Estimates, from a fitted model

# ML-estimated bandgap [eV]; ML-estimated Young's modulus E [GPa]; ML-estimated bulk modulus B [GPa]; ML-estimated mean atomic volume [Å³]
Cu₁.₈₈Ag₀.₁₂CdGeTe₄ 0.79 53 51 28
Rb4MnI6 (Pbam) 3.95 15 12.4 44
PdSe0.6S0.4 0.64 78 107 18.4
Ti₃Se₀.₂₄S₂.₇₆N₂ 0.94 130 91 15.1
BiOBr₀.₈₃I₀.₁₇ 2.13 55 42.3 22
AlLaTeCl4 3.69 30 23.9 29
K₂Hg₃Se₄ 1.86 30 24.0 29
As₀.₁P₀.₉AuS₄ 1.96 19 12.2 27
BaMgTiS4 2.20 50 34.7 25
K₀.₀₁Na₀.₉₉InTe₂O₆ 4.07 65 47.0 14.8
Li₀.₂₅Zn₀.₅Ge₁.₇₅B₀.₅N₃ 3.67 230 148 11.4
Zr₀.₉₇Hf₀.₀₃Se₂ 1.12 57 35.8 25
Al₀.₈₅Ga₀.₁₅As₀.₅Sb₀.₅ 1.54 90 66 26
AsHoO3 (Pnma) 3.94 120 109 13.5
Gd4CrSbS9 1.46 80 66 21
Ti4Ag2P4O19 2.91 130 103 12.4
Cs₃Lu₃Cr₂P₂O₁₄ 3.07 110 82 14.8
Gd2CuH4W2O12 (P21/c) 2.97 90 78 11.3
K₂Ti₀.₉₆Zr₀.₀₄Te₃ 0.87 23 16.6 35
SnS0.86Se0.14 1.06 49 35.8 25
SrAg₂GeSe₄ 1.38 40 40.6 25
Ca₃P₀.₉₈Te₀.₀₂Br₃ 3.13 57 34.1 29
SrTlRu₃Br₁₂ 1.48 21 16.6 30
Al4O4Te4Ti 0.91 52 31.7 21